According to ML-r2SCAN+rVV10, R-3m RbSmO2(0001) on P-3m1 CaZn2P2(0001) (remark: this method failed a lab check) has an interface separation energy of 0.25 J/m2.